Rb₅MnPd₂Br₁₅    ML-estimated formation energy    -1.17 eV/atom
As₈Pd₁₁    ML-estimated formation energy    -0.39 eV/atom